Provenance: each value below was estimated by a machine-learned model emulating the named method, and none was calculated or measured. Some random noise has been added.

For the first-neighbour pair formed by one sulfur atom in place of a host Se atom and the platinum adatom in 1L-WSe2, we find the ML-predicted HSE06 neutral complex binding energy to be 0.42 eV.
Here the interstitial trapping energy for interstitial palladium bound to the vacancy-centred ZnV cluster in Ge (remark: all defects neutral) is given by ML-predicted HSE06 as 2.99 eV.
Checked the ML-predicted HSE06 binding energy (positive if they attract) (between neutral defects) for N on O's site next to interstitial Ta in anatase TiO2 (I41/amd) and got 2.9 eV.
Applied to indium(101) in contact with hafnium oxide (-111) (baddeleyite structure) across an interface containing 10.7 atoms/nm² of zirconium (remark: this method failed a lab check: a work of adhesion's change between two substrates), ML-predicted r2SCAN+rVV10 gives the film-substrate work of separation (including relaxation, with the impurity remaining on the surface where it is more stable) as 2.42 J/m².
